Surrogate-model predictions for materials that may not exist (not calculations):

We ran ML-r2SCAN meta-GGA on a LiCu(11-21) slab in No. 191 and found that its surface energy is 0.8 J/m2. When Sc3IrMg3Au2 in No. 189 is calculated with ML-r2SCAN meta-GGA, the formation energy is -0.7 eV/atom. We ran ML-r²SCAN, from the Fermi surface on YRuMn in No. 62 and found that its mean plasma frequency is 2.4 eV. We ran ML-r2SCAN meta-GGA on an In8Fe3Pd2Rh3(0001) slab in No. 160 and found that its surface energy is 0.9 J/m2. When Ti3FeRh2 in No. 65 is calculated with ML-r²SCAN, from the Fermi surface, the mean plasma frequency is 4.2 eV. When the a-SiO2/a-HfO2 heterostructure with a ternary oxide interlayer of 50 cation% Al and 50 cation% V is calculated with ML-r2SCAN meta-GGA (remark: a learned potential made the glass; this method failed a lab check; the HfO2 is largely crystalline), the threshold shift is 0.03 V. We ran ML-r²SCAN with HSE06 band edges on iron substituting for scandium (Fe_Sc) in scandium orthovanadate in No. 141 (remark: further charges may be stable) and found that its transition level above valence band (+1/0) is 0.7 eV. When a SiGe (Ge content 75%)/SiGe (Ge content 18.75%) heterostructure, strained to Si0.5625Ge0.4375 (001) is calculated with ML-HSE06 + SOC (remark: this method failed a lab check), the hole barrier from the first layer into the second is 0.5 eV.